Estimates, from a fitted model

Columns: ML-estimated E_g [eV]; ML-estimated shear modulus G [GPa]
Ca1.98Mn0.02OsNiO6 is 0.35 60
La$_3$Sb$_4$Pt$_3$ (I-43d) is 0.24 37.2
Mn$_{0.08}$Cd$_{1.92}$GaAgS$_4$ is 2.26 19.0
SmBP$_2$O$_8$ is 7.81 50.0
ZrNi2NCl5 is 2.52 16.3
Tm3B(SO)3 is 2.69 47.1
Ca$_2$BaO$_3$ is 5.50 58
Cs2AgBiBr3.01I2.99 is 2.05 8.3